Values estimated by a neural network for possibly hypothetical materials (not first-principles results)

| compound | space group | method | vacuum work function [eV] |
|---|---|---|---|
| P18 Y5 Zr12(100) slab | P-1 | ML-DFT (r2SCAN) | 3.86 |